Estimates, from a fitted model

Columns: ML-estimated Debye temperature [K]; ML-estimated thermal conductivity κ [W m⁻¹ K⁻¹]; ML-estimated shear modulus [GPa]; ML-estimated enthalpy of formation [eV/atom]
ZrS₁.₉₂Se₀.₀₈: 274, 6.1, 25.8, -1.75
ordered MgTe₀.₈S₀.₂: 213, 3.11, 13.6, -1.18
LaRu₀.₅Pd₀.₅Sb: 223, 2.52, 35.9, -0.97
Y₁.₉₄Sm₀.₀₆O₃: 483, 8.0, 66, -3.94
Lu(SGe)6: 292, 1.06, 26.7, -0.61
Pt₂In: 228, 14.0, 58, -0.49
Sc₂NiS₃.₄O₀.₆: 365, 2.58, 41.3, -1.86
Nb₀.₈Hf₀.₂: 227, 20.9, 31.9, -0.06
BaP₂Pd₈Tl₂: 208, 16.8, 38.8, -0.58
Cu₆Si₆N: 422, 14.8, 62, 0.00
Sb₂Rh₃.₅Se₁.₆S₀.₄: 245, 2.23, 47.7, -0.48
AlRuRh: 402, 18.4, 93, -0.54
Ce0.4La0.6Te1.85: 197, 7.0, 26.0, -1.55
LaMo₂Si₂B: 420, 11.0, 92, -0.58
Mn₁.₉₅Ni₀.₀₅Ge: 371, 5.5, 53, -0.19
PrIrAl4Si2: 409, 17.7, 63, -0.68
NaCa₃Er₃Ge₂: 253, 1.09, 28.4, -0.55
Ca₂Mg₂ZnAs₂O₂: 384, 2.62, 51, -1.83
Lu₀.₂₂Sc₀.₇₈FeSi: 434, 4.35, 72, -0.67
PrCo₁.₅₁₃V₀.₂₆₇P₂: 392, 8.5, 70, -1.05
CaAs₃Si₄ [Pnma, #62]: 354, 4.88, 36.7, -0.36
CrPd2: 334, 32.7, 69, -0.11
K₂Mn₂FeHS₁₀: 236, 1.58, 11.7, -0.71
HfN₂In: 435, 17.9, 124, -1.04